Neural-network predictions (not simulated directly)

With ML-r²SCAN+rVV10, we obtain for the Pd(111)/HfC(001) (rock salt structure) interface (remark: this method failed a lab check) a W_ad (capped at 2γ_metal) of 3.2 J m-2.
With ML-DFT (r2SCAN), we obtain for MgMn2Pd5 in I4/mmm an optical reflectivity R at 650 nm of 61 %.
Calculations on BaO12Sr3Zn4 in P1 with ML-r²SCAN+U yield an effective hole mass for density of states calculations of 5 m_e.
With ML-r²SCAN+rVV10, we obtain for BiLa4O2V in P2/m an optical reflectivity R at 450 nm of 38 %.